ML estimates for real and hypothetical materials:

ML-r²SCAN+rVV10 run on AgMnHgI4 (space group P222) finished: effective hole mass = 1.38 m_e
ML-HSE06 run on ZrNAt(001) (space group #59), from the bulk band edges finished: ionization energy = 5.65 eV
ML-r²SCAN with HSE06 band edges run on Ta2Pt2InGa (space group #15), substitutional vanadium impurity at the Pt site (remark: further charges may be stable) finished: acceptor ionization energy (0/1-) = 0.51 eV
ML-r2SCAN run on Ti8C7 (space group P-1) finished: G-modulus = 178 GPa